Estimated by a model fitted to DFT

rock-salt KH(110)/tetragonal BaSrTi₂O₆(100) [perovskite (110)] interface
functional: estimated r²SCAN+rVV10
ideal work of separation: 0.75 J/m2

Fm-3m Au(110) on R-3m SrCN2(01-12)
functional: estimated r²SCAN+rVV10
remark: this method failed a lab check: work of separation
ideal work of separation: 0.9 J/m2

cubic TmAu(110)/orthorhombic HfSi(210) interface
functional: estimated r²SCAN+rVV10
ideal work of separation: 2.44 J/m2

orthorhombic ScGe(111)/trigonal Ni₂In₃(101̄0) interface
functional: estimated r²SCAN+rVV10
ideal work of separation: 2.2 J/m2

Fd-3m NdPt2(100) on P63/mmc Dy(10-10)
functional: estimated r²SCAN+rVV10
ideal work of separation: 3.42 J/m2

tetragonal Sn(100)/hexagonal ZnO(0001)A interface
functional: estimated r²SCAN+rVV10
remark: this method failed a lab check: work of separation
ideal work of separation: 1.75 J/m2

zinc-blende ZnTe(110)/tetragonal ZnP₂(001) interface
functional: estimated r²SCAN+rVV10
ideal work of separation: 0.29 J/m2

R-3m Ti5Al2C3(0001) on Fm-3m ZrB12(111)
functional: estimated r²SCAN+rVV10
ideal work of separation: 8.3 J/m2

pyrite-type CuS₂(110)/rhombohedral B₁₃C₂(011̄2) interface
functional: estimated r²SCAN+rVV10
ideal work of separation: 2.67 J/m2

Cu3Au-type PaIr₃(111)/hexagonal WSe₂(0001) interface
functional: estimated r²SCAN+rVV10
remark: this method failed a lab check: work of separation
ideal work of separation: 1.24 J/m2

R-3m RbSmO2(10-11) on I4/mmm Sr4As2O(001)
functional: estimated r²SCAN+rVV10
ideal work of separation: 0.33 J/m2

P-62m Pd2Si(11-21) on Pm-3m LuMg(110)
functional: estimated r²SCAN+rVV10
ideal work of separation: 3.12 J/m2

tetragonal Pt₃Ge(101)/hexagonal GaS(0001) interface
functional: estimated r²SCAN+rVV10
remark: this method failed a lab check: work of separation
ideal work of separation: 0.59 J/m2

Ce(111) on ZnF2(110) (rutile structure)
functional: estimated r²SCAN+rVV10
remark: this method failed a lab check: a work of adhesion's change between two substrates
ideal work of separation: 1.64 J/m2

La(001) on Mo2C(111) (ζ-Fe2N structure)
functional: estimated r²SCAN+rVV10
remark: this method has passed no lab check, and failed one on pairs that react
ideal work of separation: 3.08 J/m2

R-3c Ni3C(01-12) on Pnma NiSi(001)
functional: estimated r²SCAN+rVV10
ideal work of separation: 4.18 J/m2